Machine-learning estimates, not calculations

Cmcm BaPd(010) deposited on P3₁21 Te(101̄0)
functional: ML-r²SCAN+rVV10
remark: this method failed a lab check: work of separation
work of separation (WoS): 1.78 J/m^2

P63/mmc Tc(10-10) on Fm-3m TaC(100)
functional: ML-r²SCAN+rVV10
work of separation (WoS): 3.35 J/m^2

Fm3̄m HfC(100) deposited on Pm3̄m HfRu(100)
functional: ML-r²SCAN+rVV10
work of separation (WoS): 5.21 J/m^2

P63/mmc Nb2AlC(0001) on P212121 Ag2SiO3(001)
functional: ML-r²SCAN+rVV10
remark: this method failed a lab check: work of separation
work of separation (WoS): 3.61 J/m^2